# Machine-learning estimates for real and hypothetical materials (not first-principles results)

crystal  space group  functional  predicted bandgap energy [eV]
Sr3In2P4  C2/c  ML-G0W0 with spin-orbit coupling  2.03